Learned estimates of DFT results for real and hypothetical materials (not first-principles results):

Compound; Space group; Functional; Remark; Glass limit of κ_lat [W m-1 K-1]
TiSiSe3; Pm, no. 6; ML-r2SCAN+rVV10; -; 0.539
BaSc4Pt5; P4/mmm; ML-r2SCAN; probably metallic, and in good metals electrons carry most of the heat; 0.592